Surrogate-model predictions

An In atom occupying a Hf lattice site adjacent to an interstitial vanadium atom in monoclinic hafnium oxide was studied in ML-predicted HSE06 hybrid DFT, where its Eb (positive means attraction) for In_Hf⁻ + vanadium_i³⁺ ⇌ (In_Hf-vanadium_i)²⁺ equals 1.12 eV.